Estimates, from a fitted model

For each compound: ML-estimated band gap [eV]; ML-estimated volume per atom [Å³ per atom]; ML-estimated thermal conductivity κ [W/(m K)]
Yb₂NiSe₄: 0.84, 22.4, 1.29
Ru₀.₉₇Pt₀.₀₃Se₂: 0.83, 17.40, 9.2
VIO₆: 2.19, 13.20, 3.94
CsMg₀.₃₄W₁.₆₆O₆ [Fd3̄m]: 3.55, 15.35, 1.46
LuTl₂GaSe₄: 1.54, 27.0, 0.54
CsMgInS3: 3.41, 28.7, 1.04
Ti3O2.9Se0.1N2: 1.65, 11.26, 4.90
Hg₁.₈Ba₀.₂GeSe₄: 1.64, 27.1, 0.477
La0.26Sc0.74H3: 2.04, 8.82, 4.86
Hf₀.₈₇Al₀.₁₃O₂ [P4₂/mnm]: 5.90, 11.54, 5.1
Cs2SnI5.13Cl0.87: 1.40, 42.6, 0.378
PbVO(PO₄): 2.03, 12.81, 2.70
Rb₂TbGaTe₄: 1.58, 36.6, 0.64
Pb₀.₆₆Sr₀.₃₄S [Fm3̄m]: 1.72, 26.8, 1.09
Cu0.88Ga0.815Ge0.17S0.5Se1.5: 1.70, 21.2, 2.03
Sr₂SmInSe₅ [Cmc2₁]: 2.29, 27.8, 0.74